Output of a DFT surrogate for real and hypothetical materials:

ML-DFT-r2SCAN gives CaMgNi2Pd4 in Amm2 a dielectric loss factor ε″ at 633 nm wavelength of 18.